Estimated by a model fitted to DFT

Crystal; System; Functional; Result
Si; vacancy–copper complex (V_Si–Cu_i); surrogate HSE06; complex binding energy (Fermi energy at mid-gap, positive = bound) 1.55 eV
θ-Al2O3; arsenic–hafnium complex (AsO–HfAl); surrogate HSE06; complex binding energy (As_O (q = +1) + Hf_Al (q = +1) -> (As_O–Hf_Al) (q = +2), positive = bound) -0.39 eV